YTl3O6 (space group P321)
functional: ML-r²SCAN
vibrational free energy at 298 K: 10 meV atom⁻¹

YScS3 (space group P21/m)
functional: ML-HSE06
reflectivity below the band gap: 0.176

GeSeZn (space group P21/m)
functional: ML-r2SCAN+rVV10
Poisson's coefficient ν: 0.269

BaCuLa3 (space group Pmn21)
functional: ML-r2SCAN+rVV10
ħω_p,min: 1.48 eV